Approximate values: calculated results with some random noise added.

The entry for Na in an interfacial interstitial site of the Ge-on-Si(001) heterostructure (1.69×10¹⁴ cm⁻²) records the approximate r2SCAN meta-GGA ΔE_seg (bulk Ge → interface) as -0.09 eV.
In this work, the ΔE_seg (bulk reference) for substitutional P on Si site 2 (2 Ge and 2 Si neighbors) in layer 3 of the a-Ti0.50(Si,Ge)0.50/Si0.5Ge0.5 interface (sample 12) at the approximate HSE06 + SOC level is -0.73 eV.
Method: approximate r2SCAN meta-GGA; property: pair binding energy (Ga_Mg[+] + Va_O[+] → (Ga_Mg–Va_O)[2+], isolated defects minus complex); structure: a vacant oxygen site next to a gallium-on-magnesium substitution in MgO; value: about 0.13 eV.
The approximate r2SCAN meta-GGA result for the solute-vacancy binding energy (positive when binding is favorable) of Va_Ta-mediated Cu_Ta diffusion in Ta (Im-3m, bcc) is 0.44 eV.
The approximate r2SCAN meta-GGA metastable transition level ε(-/2-) measured from the VBM for a nitrogen-on-arsenic substitution next to a boron-on-gallium substitution in GaAs (remark: B_Ga–N_As(-2) has rearranged away from the named sites) is about 0.52 eV.
